Estimated by a model fitted to DFT

| formula | space group | system | method | remark | result |
|---|---|---|---|---|---|
| HfO2 | Pca21 | Na_i interstitial beside a Ta_Hf substitution | surrogate HSE06 | shallow levels aren't counted | E_C − ε(+1/0) 1.21 eV |
| 4H-SiC | - | complex of a C atom occupying a Si site and a Fe interstitial | ML-estimated HSE06 | shallow levels aren't counted | E_C − ε(+2/+1) 2.2 eV |